Estimated by a model fitted to DFT

Within ML-estimated r²SCAN+rVV10, P-421c Pd4S(110) on R3c BiAlO3(11-20) (remark: this method failed a lab check: work of separation) is found to have an ideal work of separation of 1.83 J m-2.